# Neural-network predictions for real and hypothetical materials

* amorphous As0.42Se0.52S0.06: ML-r²SCAN+rVV10 (remark: a learned potential made the glass) mass density ρm 4.3 g cm⁻³
* Li in Cu at 900 K: ML-r²SCAN free energy of grain boundary segregation -0.2 eV
* LiLuF4 (space group P21/c): ML-HSE estimated E_gap 9.6 eV
* amorphous Si0.7Mg0.23Ge0.07O1.77: ML-r²SCAN+rVV10 (remark: a learned potential made the glass) E_form -2.9 eV atom⁻¹
* ML indium monoselenide on a tantalum diselenide electrode: ML-r²SCAN+rVV10 Wad (unrelaxed) 0.2 J/m2
* ZnxCd1−xTe (x = 0.1875)/CdS1−xTex (x = 0.8125) heterostructure on a (001) CdTe substrate: ML-HSE06+SOC (remark: this method failed a lab check) valence band lineup (Zn0.1875Cd0.8125Te measured from CdS0.1875Te0.8125) 0.1 eV
* amorphous Al0.66Si0.2Y0.14O1.6: ML-HSE (remark: a learned potential made the glass) estimated bandgap with tail states 5.5 eV
* Ag1 Ca2 Sn8 (space group P4/mmm, tetragonal): ML-r²SCAN formation enthalpy -0.2 eV atom⁻¹
* zinc molybdate (space group C2/m, monoclinic), calculated at 300 K: ML-r²SCAN+U lattice thermal conductivity κ_pure of isotopically pure material 1.5 W/m-K
* amorphous Ge0.08As0.21Sb0.09Te0.62: ML-r²SCAN+D3 (remark: a learned potential made the glass) E_form 0.1 eV atom⁻¹
* Al2 Ga2 Mn1 (space group P63cm, hexagonal), (10-12)-oriented surface: ML-RPBE ΔE_CH3* (RPBE) 0.6 eV
* β-Al0.5In0.25Ga1.25O3/β-AlGaO3 heterostructure on a (001) β-Al1.5In0.5O3 substrate: an ML model of a dielectric-dependent hybrid+SOC (remark: this method failed a lab check) valence band lineup (β-Al0.5In0.25Ga1.25O3 measured from β-AlGaO3) 0.2 eV